Estimates, from a fitted model

# ML-estimated elastic constant C33 [GPa]; ML-estimated heat conductivity [W/(m K)]
InSbS4, 42.5, 1.54
NaGd3F10 (P6_3mc, No. 186), 152, 2.26
Al0.63Sc0.37N, 243, 11.9
Li3HoAs2, 103, 3.25
MgAg2, 96, 190
AlB, 300, 179
Cs6GeAs2S8, 33.6, 0.55